Predictions of a model fitted to DFT for known or invented materials (not calculations)

Calculations on Sb vacancy (V_Sb) diffusion in Sb₂S₃ (antimony trisulfide) in R3̄m (ion charge: 3, path: the easiest) with ML-r²SCAN+rVV10 on a learned potential's paths yield a migration barrier of 0.82 eV.
Calculations on Hg₂ZrHfO₆ in P2₁/c with ML-r²SCAN+U yield a bulk modulus of 177 GPa.
With ML-r²SCAN+rVV10 with HSE06 band edges, we obtain for the Fe(100)/1L-ZrSe₂ junction (remark: this method failed a lab check) an electron barrier of 0.30 eV.
Calculations on the AgCu₂PS₄(010) [Pmn2₁]/KNdTe₂(101̄4) [R3̄m] interface with ML-r²SCAN+rVV10 with HSE06 band edges (remark: 4f levels left out) yield a valence offset (film less substrate) of -0.80 eV.
Calculations on LaMg₁₀Al₇Te₂₂ in I222 with ML-r²SCAN+rVV10 yield a bulk modulus of 33.6 GPa.
With ML-r²SCAN and HSE06, we obtain for ZnCoPdO₄ in Imma an electronic permittivity of 6.40.
With ML-r²SCAN+rVV10, we obtain for Ia-3 Lu2O3(100) on Fm-3m RbBr(100) (remark: this method failed a lab check) a work of separation of 0.81 J/m².
Calculations on bilayer Ti2AsTe2 with ML-r²SCAN+rVV10 (remark: this method failed a lab check) yield a work of separation of 0.371 J/m².